Machine-learning estimates:

[ML-r²SCAN] orthorhombic CaPd₄Al [Cmmm, #65]: shear modulus G = 46.8 GPa
[ML-r²SCAN] orthorhombic Dy₂Cu₂Sn(201) surface [Cmmm, #65]: surface energy σ = 1.15 J/m^2
[ML-r²SCAN+rVV10 with HSE06 band edges] Mo₂GaC (0001) [P6₃/mmc]/Y₂SiO₅ (201̄) [C2/c] stack, lattice match 3 (remark: this method failed a lab check): electron Schottky barrier = 2.19 eV
[ML-r²SCAN] triclinic Ba₃Sr₃In₃Ga₃N₁₀ [P1̄, #2]: average electron effective mass = 0.244 m₀